Within ML-r2SCAN+U, MnCoTi(PO4)3 in R3c (remark: without LO-TO splitting) is found to have a highest optical phonon frequency at Γ of 1240 cm⁻¹.
BaMg2Hf2Te7 in P3 was studied in ML-r²SCAN, where its E_f equals -1.15 eV per atom.
Within ML-r²SCAN, the (1 1 0) surface plane of nickel(II) pyrovanadate in No. 43 (from the bulk band edges) is found to have an ionisation energy of 8.01 eV.
a-Si0.77La0.11Mg0.08Na0.04Ox was studied in ML-r2SCAN with HSE06's shift (remark: a learned potential made the glass; this method failed a lab check), where its estimated Tauc gap energy E_T equals 6.66 eV.
Within ML-r2SCAN+rVV10 with HSE06 band edges, the RhTe2–ML GeSe interface (remark: this method failed a lab check) is found to have a φ_Bn of 1.54 eV.
BaCa4Be3Si8As16 in No. 82 was studied in ML-r²SCAN, where its B_0 equals 57 GPa.
Within ML-r²SCAN, the (0001) surface plane of Si2TeO6 in No. 162 is found to have an ionisation energy of 5.39 eV.
a-Se0.54Si0.18S0.18P0.1 was studied in ML-r2SCAN with HSE06's shift (remark: a learned potential made the glass; this method failed a lab check), where its estimated Tauc gap energy E_T equals 2.07 eV.
Ga vacancy migration in Ga2(CN2)3 in No. 167 (ion charge: 3, path: the easiest) was studied in ML-HSE06 on a learned potential's paths, where its migration energy ΔE_m equals 1.49 eV.
Within ML-r2SCAN+rVV10, SmTaS4 in C2/c is found to have a m_h of 0.89 mₑ.
Within ML-r2SCAN+rVV10, a hexagonal TaSi2(0001)/orthorhombic SrCaSi(100) stack (remark: this method failed a lab check) is found to have a work per unit area to separate the interface into two free surfaces of 1.53 J m-2.
KRb2Be3In3Cl12 in P21/m was studied in ML-r2SCAN+rVV10, where its m_h equals 3.9 mₑ.